ML-r2SCAN+rVV10 predicts that K2Sb6Th5 (R-3m) has a predicted band gap Eg of 0.00 eV.
ML-r²SCAN predicts that amorphous B-N (45 at.% N, balance B) (remark: a learned potential made the glass) has a density ρ of 2.58 g/cm^3.
ML-r2SCAN+rVV10 with HSE06 band edges predicts that monolayer WSe2 on AuAl2(111) (remark: this method failed a lab check) has an n-type Schottky barrier of 0.73 eV.
ML-r2SCAN+rVV10 with HSE06 band edges predicts that K(110) deposited on MgTiO3(10−14) has an n-type Schottky barrier of 0.47 eV.
ML-r2SCAN+U predicts that Sn3CrP4 (P-43m) (remark: without LO-TO splitting) has a top zone-centre optical mode of 332 cm^-1.
ML-r2SCAN+U predicts that Ag2F8Mn (C2/m) has a hole mass of 2.90 m_e.
ML-r²SCAN gives the CeLi4Pu3S8 (12-32) surface (R-3m) a surface energy γ of 0.59 J m⁻².
ML-r²SCAN predicts that Cu5PPt (P4/mmm) has a shear modulus G of 50 GPa.